# Machine-learning estimates for possibly hypothetical materials (not calculations)

compound; symmetry; theory; C_abs/V of a small sphere in water (700–1350 nm) [μm²/μm³]
Pd9Au2Zn; P4/mmm; ML-r2SCAN; 3.76